formula & symmetry & theory & remark & top zone-centre optical mode [1/cm] \\
\hline
Er$_{2}$Mg$_{3}$V$_{3}$O$_{11}$ & No. 4 & ML-r2SCAN+U & without LO-TO splitting & 718 \\
BaPd2As2 & P4/mmm & ML-r2SCAN meta-GGA & without LO-TO splitting & 214 \\
B$_{4}$TeO$_{8}$ & No. 15 & ML-r2SCAN meta-GGA & without LO-TO splitting & 1225 \\
MgBe$_{3}$Ge$_{4}$N$_{8}$ & No. 156 & ML-r2SCAN meta-GGA & without LO-TO splitting & 907 \\
IrPS & No. 198 & ML-r2SCAN meta-GGA & without LO-TO splitting & 483 \\
scandium monoboride (ScB) & No. 221 & ML-r2SCAN meta-GGA & without LO-TO splitting & 449 \\
Sr3CoInO6 & R-3c & ML-r2SCAN+U & without LO-TO splitting & 584 \\
AgBTe2 & C2/m & ML-r2SCAN+rVV10 & without LO-TO splitting & 835 \\
CaCe$_{2}$S$_{2}$F$_{4}$ & No. 139 & ML-r2SCAN meta-GGA & without LO-TO splitting & 384 \\
DyInI$_{3}$Br & No. 7 & ML-r2SCAN+rVV10 & without LO-TO splitting & 173 \\
LiScSi$_{2}$O$_{6}$ & No. 15 & ML-HSE06 hybrid DFT & without LO-TO splitting & 1093 \\
Zr$_{8}$SbAs$_{8}$S$_{8}$N$_{7}$ & No. 166 & ML-r2SCAN meta-GGA & without LO-TO splitting & 700 \\
PbBi$_{2}$Ir$_{4}$O$_{12}$ & No. 38 & ML-HSE06 hybrid DFT & without LO-TO splitting & 729 \\
Sr$_{3}$Nb$_{8}$Hg$_{9}$O$_{32}$ & No. 176 & ML-r2SCANh & without LO-TO splitting & 858 \\
Mo$_{2}$Sb$_{2}$O$_{11}$ & No. 155 & ML-r2SCAN meta-GGA & without LO-TO splitting & 1007 \\
calcium ruthenium trioxide (CaRuO$_{3}$) & No. 148 & ML-r2SCAN meta-GGA & without LO-TO splitting & 646 \\